Neural-network predictions for known or invented materials (not calculations)

We ran ML-r2SCAN and r2SCAN+rVV10 on ZnBe3Se4 (space group R3m, No. 160) and found that its electronic contribution to the dielectric constant is 5.75. When a film of CrW on a-HfSiO4, with 7 interfacial O atoms per nm² is calculated with ML-r²SCAN (remark: a learned potential made the glass), the unrelaxed work of separation is 1.30 J/m². We ran ML-r²SCAN on SrC2O2N2 (space group R-3c, No. 167) and found that its bulk modulus B_0 is 59 GPa. When Ca16P5C2N2O5 (space group P1, No. 1) is calculated with ML-r2SCAN+rVV10, the E_f is -1.81 eV/atom. We ran ML-r²SCAN on amorphous SnGaInOx (Sn:Ga:In = 78:17:5) (remark: a learned potential made the glass) and found that its dielectric constant κ (static) is 14.3. We ran ML-r²SCAN on the (31-1) surface of Cd15Zn16InPTe31 (space group Cm) and found that its surface formation energy is 0.29 J/m². When amorphous Se0.67P0.33 is calculated with ML-r2SCAN+rVV10 (remark: a learned potential made the glass), the formation energy per atom is 0.02 eV/atom. We ran ML-r²SCAN on TiB on H-terminated diamond(001) and found that its specific interfacial energy is 3.02 J/m². We ran ML-r²SCAN on ZnAl2Te4 (space group I-4) and found that its E_f is -0.58 eV/atom. When Al incorporated on the Ge sublattice (AlGe) in GeSi7 (space group P-43m, No. 215) (in the growth that favours it most) is calculated with ML-r2SCAN with HSE06 band edges (remark: further charges may be stable), the defect formation energy E^f for a mid-gap Fermi level is 0.77 eV. We ran ML-r2SCAN+rVV10 on amorphous Hf0.64H0.36 (density 1.679 g/cm³) (remark: a learned potential made the glass) and found that its formation energy per atom is -0.34 eV/atom. When a scandium monoselenide (100)/zinc oxide (10-10) Schottky contact is calculated with ML-r2SCAN+rVV10 with HSE06 band edges (remark: this method failed a lab check), the E_c − E_F at the interface is -0.27 eV. When a neutral O vacancy (VO) in Ca2GaAlO5 (space group Ima2, No. 46) (O-rich) is calculated with ML-r2SCAN+U, the formation energy E_f is 5.13 eV. We ran ML-GGA-PBEsol on the V3MnGa2N2 (21-30) surface (space group P6_3/mmc, No. 194) and found that its surface formation energy is 1.93 J/m². We ran an ML model of a dielectric-dependent hybrid + spin-orbit coupling on the lanthanum indate/sodium niobate heterojunction on KTaO3(001) (remark: this method failed a lab check) and found that its valence band lineup (first layer measured from the second layer) is 0.11 eV. We ran ML-r2SCAN+U on Ni(VO)2(SrO4)2·4H2O (space group I4/m, No. 87) and found that its predicted electronic band gap is 2.78 eV.